Estimated by a model fitted to DFT

Compound	Space group	System	Theory	Remark	Result
α-quartz SiO2	-	Be on Si's site next to Zn on Si's site	surrogate HSE06	-	defect-pair binding energy for Be_Si(0) + Zn_Si(-1) → Be_Si–Zn_Si(-1) 1.84 eV
4H-SiC	-	interstitial Li atom and interstitial C side by side	ML-HSE06	shallow levels aren't counted	transition level above valence band (+1/0) 1.64 eV
monoclinic HfO2	-	extra, interstitial O atom beside a Mg_Hf substitution	ML-predicted HSE06	-	binding energy (positive if they attract) (Mg_Hf(-2) + O_i(0) → Mg_Hf–O_i(-2)) 0.6 eV
α-Al2O3	-	nearest-neighbour configuration of one Zr atom in place of a host Al atom and Sr on the Al sublattice	surrogate HSE06	shallow levels aren't counted	transition level above valence band (+1/0) 0.81 eV
elemental silicon (Si)	-	defect pair of substitutional Bi and interstitial vanadium	ML-estimated HSE06	shallow levels aren't counted	charge-state transition level (+1/0) referenced to the VBM 0.81 eV
monoclinic ZrO2	-	S-on-O substitution immediately neighbouring Sn substituting for Zr	ML-estimated HSE06	shallow levels aren't counted	+6/+4 ionization level above the VBM 0.86 eV
bulk hexagonal BN	-	nearest-neighbor pair of a Cr_i interstitial and a Mn_B substitution	ML-estimated HSE06	-	binding energy (attraction positive) for Mn_B(0) + Cr_i(+1) → Mn_B–Cr_i(+1) 2.61 eV
ceria (CeO2)	Fm-3m	interstitial beryllium beside a carbon atom occupying a cerium site	surrogate HSE06	-	association energy for C_Ce(-2) + Be_i(0) → C_Ce–Be_i(-2) 2.83 eV